Estimates, from a fitted model

# ML-estimated elastic constant c12 [GPa]; ML-estimated Debye θ [K]; ML-estimated volume per atom V₀ [Å³]; ML-estimated volume modulus [gigapascals]; ML-estimated formation enthalpy [eV/atom]
TiInFe2C2 (P63/mmc) = 110 460 11.61 171 -0.24
V0.99Ni0.01CO3 = 120 580 9.57 130 -1.97
Rb0.15Cs0.85Cl = 9 170 36.0 17.9 -2.29
F3LiSr = 42 470 11.68 79 -3.83
Al0.8Co5.9408Rh0.3792W0.88 = 170 460 11.67 221 -0.12
Si0.78Ta0.22 = 80 580 14.58 170 -0.34
B1.8Si0.2W = 190 590 9.31 323 -0.34
CoEuSi = 28 250 19.50 62 -0.59
V0.5Cr0.5 = 120 460 12.64 184 -0.06
CoV3 = 120 530 12.84 204 -0.18
Mo2.91Re2.09Si3 (I4/mcm) = 190 380 13.99 262 -0.37
SrAgF3 = 47 270 16.02 63 -2.89
Mo2Ni10Tb = 140 390 12.62 192 -0.17
Zr2TiW2Se12 = 18 190 25.0 30.0 -0.81
CrCd = 57 270 17.50 83 0.11
CsZnF3 = 34 270 17.15 43.3 -2.86
H6Rb3Sc = 7.6 250 19.72 16.5 -0.38
Sb7Ti3 = 42 300 22.1 89 -0.44
NiSnO3 = 150 510 10.93 185 -1.67
TbYb2Ru2Pb6 = 48 150 24.5 72 -0.42
Ta0.0776Nb0.0024Al0.88Ni3.04 = 150 460 11.44 182 -0.40
Br2Cl4Rb2Ti = 11 160 29.1 14.6 -1.95
AgP3 = 33 320 19.82 59 -0.07
Ru0.97Rh0.03 = 190 540 13.61 320 0.00